Estimates for ideal, clean interfaces

* hexagonal C(0001) deposited on bcc Mo(110): surrogate r2SCAN+rVV10 W$_{sep}$ 1.4 J/m2
* hexagonal LaCu$_2$(10$\bar{1}$1) deposited on hexagonal Mg(0001): surrogate r2SCAN+rVV10 W$_{sep}$ 1.7 J/m2